1. RbIr3In5Ga in Pmmn: ML-HSE predicted bandgap energy 0.00 eV
2. trigonal silver hexafluorotitanate in P-3m1, trigonal: ML-HSE predicted bandgap energy 4.42 eV
3. TiV3In4Co2Se12 in C2/m: ML-HSE predicted bandgap energy 0.27 eV
4. orthorhombic KBeScO3 in Cmcm, orthorhombic: ML-HSE predicted bandgap energy 5.82 eV
5. tetragonal AlNi5Te6Se5 in I4/mmm, tetragonal: ML-HSE predicted bandgap energy 0.00 eV
6. hexagonal Sr2PbNbO6 in P-6m2, hexagonal: ML-HSE predicted bandgap energy 0.21 eV
7. orthorhombic Pb7Ti8SiO32 in Fmm2, orthorhombic: ML-HSE predicted bandgap energy 2.44 eV
8. tetragonal ReGaGe in I4mm, tetragonal: ML-DD-r2SCANH predicted bandgap energy 0.38 eV
9. ZrAs2O7 in P-1: ML-HSE predicted bandgap energy 6.02 eV
10. Ba2GaO3 in P-1: ML-GW (G₀W₀@r2SCAN) predicted bandgap energy 3.42 eV
11. Sr2AuRhO6 in C2/m: ML-HSE predicted bandgap energy 1.55 eV
12. orthorhombic Lu7Pd2S2 in Imm2, orthorhombic: ML-HSE predicted bandgap energy 0.00 eV
13. orthorhombic AsSc3O7 in Cmcm, orthorhombic: ML-HSE predicted bandgap energy 4.70 eV
14. tetragonal Cs15ScS14O44 in P4mm, tetragonal: ML-HSE predicted bandgap energy 5.46 eV
15. rhombohedral K2Pt3TiBr12 in R-3m, rhombohedral: ML-HSE predicted bandgap energy 2.05 eV
16. monoclinic MgCl2·2H2O in C2/m, monoclinic: ML-HSE predicted bandgap energy 6.84 eV
17. orthorhombic ZnAl3PS4 in Cmcm, orthorhombic: ML-evGW0 predicted bandgap energy 4.27 eV
18. PdSb2Se5 in R-3m: ML-HSEsol predicted bandgap energy 0.00 eV
19. hexagonal CsCoPdRh2O8 in P6_3/mmc, hexagonal: ML-HSE predicted bandgap energy 0.49 eV
20. tetragonal La2Zn4Se3P in P-4m2, tetragonal: ML-HSE predicted bandgap energy 0.00 eV
21. monoclinic PdSbSe in P2_1/c, monoclinic: ML-HSE predicted bandgap energy 0.00 eV
22. tetragonal Be7SiN6 in P-4m2, tetragonal: ML-DD-RSH-CAM predicted bandgap energy 5.13 eV
23. CeSb3S6 in Pmc21: ML-G0W0 with spin-orbit coupling predicted bandgap energy 1.21 eV
24. monoclinic ZnCO3·5H2O in P2_1/c, monoclinic: ML-G0W0 with spin-orbit coupling predicted bandgap energy 8.18 eV
25. trigonal InSb(AsO4)2 in P-3, trigonal: ML-HSE predicted bandgap energy 3.06 eV
26. Ra2AlRePt4O12 in Pnc2: ML-HSE predicted bandgap energy 1.09 eV
27. monoclinic Zn2In3CuAgTe8Au in Pc, monoclinic: ML-HSE predicted bandgap energy 0.99 eV
28. orthorhombic AgCuInGaO4 in Pmma, orthorhombic: ML-HSE predicted bandgap energy 1.57 eV
29. tetragonal AgNb3O8 in I-4m2, tetragonal: ML-HSE predicted bandgap energy 2.60 eV
30. K2AuH4 in P42/mnm: ML-HSE predicted bandgap energy 3.06 eV
31. BaLaScZrO6 in P21: ML-HSE predicted bandgap energy 5.46 eV
32. monoclinic PbS5 in P2_1/m, monoclinic: ML-HSE predicted bandgap energy 1.03 eV